# Properties predicted by machine learning

Sr<sub>20</sub>Ca<sub>16</sub>Zr<sub>24</sub>Zn<sub>3</sub>Pt<sub>2</sub> in Pmm2, No. 25; ML-r²SCAN; estimated electronic band gap: 0.0 eV
rhombohedral CuGaO<sub>2</sub>(01-12) with a rhombohedral MoB<sub>2</sub>(10-14) overlayer; ML-r2SCAN+rVV10 (remark: this method failed a lab check); ideal work of separation (W<sub>sep</sub>): 1.7 J/m^2
In<sub>0.25</sub>Al<sub>0.75</sub>As<sub>0.125</sub>P<sub>0.875</sub>/HgMgS (Hg content 25%) heterojunction, (001) orientation, at the in-plane lattice constant of GaAs; ML-HSE06 with spin–orbit coupling (remark: this method failed a lab check); conduction band offset ΔE<sub>c</sub> (positive if lower in In<sub>0.25</sub>Al<sub>0.75</sub>As<sub>0.125</sub>P<sub>0.875</sub>): -0.3 eV
AuHf/a-HfSiO<sub>4</sub> interface; ML-r²SCAN (remark: a learned potential made the glass); unrelaxed work of adhesion: 2.1 J/m^2
Zr<sub>2</sub>TaNb<sub>3</sub> in C2/m, No. 12; ML-r²SCAN; E<sub>f</sub>: 0.1 eV per atom
Sb<sub>9</sub>As<sub>4</sub>P<sub>2</sub>Se<sub>6</sub> in Amm2, No. 38, neutral vacancy on the phosphorus sublattice (VP), under phosphorus-rich conditions; ML-r²SCAN; formation energy E<sub>f</sub>: 0.3 eV
amorphous Si77Ti19B4 oxynitride with 50% N; ML-r2SCAN+rVV10 (remark: a learned potential made the glass); tensile modulus: 146 GPa
(21-34)-oriented RbTlO<sub>2</sub> surface in R-3m, No. 166; ML-r²SCAN; surface energy σ: 0.5 J/m^2
(10-10)-oriented Zr<sub>5</sub>Pb<sub>2</sub>B<sub>8</sub> surface in P-3m1, No. 164; ML-r²SCAN; surface energy σ: 2.0 J/m^2
(111)-oriented CuMoTeO<sub>6</sub> surface in P2<sub>1</sub>2<sub>1</sub>2, No. 18, from the bulk band edges; ML-HSE; IP: 8.1 eV
SrGa6Cu3Ni15 in Fmm2; ML-r²SCAN; ħω_p: 3.1 eV
W3GaB3 in Cmcm; ML-r²SCAN; incompressibility: 303 GPa